Surrogate-model predictions

| Formula | Case | Method | Binding energy E_b (C_N⁰ + Nᵢ⁺² ⇌ (C_N–Nᵢ)⁺², > 0 is attractive) [eV] |
|---|---|---|---|
| gallium nitride | C atom occupying a N lattice site paired with interstitial N | ML-estimated HSE06 | 3.02 |